Surrogate-model predictions

P6/mmm TaB2(10-12) on Pm-3m RuAl(110) was studied in estimated r2SCAN+rVV10, where its ideal work of separation (W_sep) equals 4.32 J/m².
a ZrTe(101̄0)/TiC(100) junction was studied in estimated r2SCAN+rVV10, where its ideal work of separation (W_sep) equals 0.38 J/m².
Within estimated r2SCAN+rVV10, a Nb₂O₅(100)/AgScO₂(0001) junction is found to have an ideal work of separation (W_sep) of 0.84 J/m².
a Ho(0001)/RbHoSe₂(101̄4) junction was studied in estimated r2SCAN+rVV10 (remark: this method failed a lab check: work of separation), where its ideal work of separation (W_sep) equals 1.22 J/m².